Surrogate-model predictions

fluorite-type NiSi$_{2}$(110)/rutile RuO$_{2}$(100) by ML-r2SCAN+rVV10 -> work of separation 2.8 J/m²
P63/mcm Ti5Si3(10-10) on F-43m CdS(110) by ML-r2SCAN+rVV10 (remark: this method failed a lab check: work of separation) -> work of separation 2.5 J/m²
P63/mcm Zr5Al3C(0001) on P63/mmc Cr2AlC(0001) by ML-r2SCAN+rVV10 -> work of separation 4.4 J/m²
cubic TaC(100)/hexagonal CdS(11$\bar{2}$0) by ML-r2SCAN+rVV10 (remark: this method failed a lab check: work of separation) -> work of separation 0.9 J/m²
V(110) on a CeO$_{2}$(110) substrate by ML-r2SCAN+rVV10 (remark: this method failed a lab check: a work of adhesion's change between two substrates) -> work of separation 3.3 J/m²
Im-3m Nb(111) on P-3m1 Pr2O2Se(01-11) by ML-r2SCAN+rVV10 (remark: this method failed a lab check: work of separation) -> work of separation 1.8 J/m²
rhombohedral NaHoS$_{2}$(10$\bar{1}$4)/cubic Li$_{2}$Te(111) by ML-r2SCAN+rVV10 -> work of separation 0.6 J/m²
P63/mmc Mg(10-10) on P-6m2 ZrTe(11-20) by ML-r2SCAN+rVV10 -> work of separation 1.2 J/m²
Mo(110) on a Ni$_{2}$B(101) substrate by ML-r2SCAN+rVV10 (remark: this method has passed no lab check, and failed one on pairs that react) -> work of separation 5 J/m²
Fm-3m YSe(100) on Fd-3m MgCu2(110) by ML-r2SCAN+rVV10 -> work of separation 1.7 J/m²
Cmcm TiSi2(010) on Pnnm Ti2Se(100) by ML-r2SCAN+rVV10 -> work of separation 3.7 J/m²
Fm-3m Cu(100) on Pm-3m TbHg(111) by ML-r2SCAN+rVV10 -> work of separation 2.4 J/m²
hexagonal TaSi$_{2}$(10$\bar{1}$0)/chalcopyrite AgAlTe$_{2}$(101) by ML-r2SCAN+rVV10 (remark: this method failed a lab check: work of separation) -> work of separation 1.4 J/m²
hexagonal Ru(10$\bar{1}$0)/monoclinic Nb$_{2}$O$_{5}$(100) by ML-r2SCAN+rVV10 (remark: this method failed a lab check: work of separation) -> work of separation 1.7 J/m²
fcc Rh(100)/tetragonal BaWO$_{4}$(001) by ML-r2SCAN+rVV10 (remark: this method failed a lab check: work of separation) -> work of separation 1 J/m²
monoclinic HfSe$_{3}$(001)/orthorhombic Sc$_{2}$S$_{3}$(001) by ML-r2SCAN+rVV10 -> work of separation 0.5 J/m²
P63mc ZnS(10-10) on P63/mmc Li3P(0001) by ML-r2SCAN+rVV10 -> work of separation 0.8 J/m²
cubic BaNbO$_{3}$(100)/tetragonal FeF$_{2}$(110) by ML-r2SCAN+rVV10 (remark: this method failed a lab check: work of separation) -> work of separation 1.4 J/m²
cubic Ti$_{2}$C(100)/tetragonal MgSiAs$_{2}$(101) by ML-r2SCAN+rVV10 (remark: this method failed a lab check: work of separation) -> work of separation 2.3 J/m²
P63/mmc Ti(0001) on Pbcn FeAl3Si2(001) by ML-r2SCAN+rVV10 -> work of separation 4 J/m²
anti-ThCr2Si2-type Gd$_{2}$BiO$_{2}$(001)/bcc Ta(110) by ML-r2SCAN+rVV10 -> work of separation 3 J/m²
R-3c AlF3(0001) on Pnma SnSe(100) by ML-r2SCAN+rVV10 -> work of separation 0.2 J/m²
trigonal CaIr$_{2}$P$_{2}$(10$\bar{1}$0)/SiO$_{2}$(110) (I$\bar{4}$2d) by ML-r2SCAN+rVV10 -> work of separation 1.7 J/m²
hexagonal MgB$_{2}$(10$\bar{1}$1)/fcc Au(100) by ML-r2SCAN+rVV10 -> work of separation 2.5 J/m²